According to ML-r2SCAN+rVV10, Ga2 Nb3 S6 (space group R32) has a 33 component of the elastic stiffness tensor in Voigt notation of 36 GPa.